Estimates for ideal, clean interfaces

Within ML-r2SCAN+rVV10, Ni(111) on a B-terminated ScB$_2$(11$\bar{2}$1) substrate (remark: this method has passed no lab check, and failed one on pairs that react) is found to have a W$_{sep}$ of 4.97 J/m². Within ML-r2SCAN+rVV10, a C(0001) (P6$_3$/mmc)/Zn(0001) (P6$_3$/mmc) stack is found to have a W$_{sep}$ of 0.37 J/m².